| Compound | Method | Remark | Predicted E<sub>g</sub> (Tauc) [eV] |
|---|---|---|---|
| amorphous As32Sb16Te33Se19 | ML-r2SCAN with HSE06's shift | a learned potential made the glass; this method failed a lab check | 0.85 |